Surrogate-model predictions for real and hypothetical materials (not simulated directly)

GeTe$_2$ (I-42d), Te$_\text{Ge}$ center / ML-HSE06 (remark: further charges may be stable) / transition level below conduction band (0/-1): 0.24 eV
CuMoO$_4$ (I4$_1$md) / ML-r2SCAN+U / estimated least direct gap: 1.56 eV
Fe$_3$Ni$_6$Sb$_4$As$_2$ (P-31m) / ML-r2SCAN+rVV10 / density: 8.38 g/cm³
LiScAs$_2$S$_5$ (P2$_1$/c) / ML-r2SCAN+rVV10 / distance to the next conduction band: 0.11 eV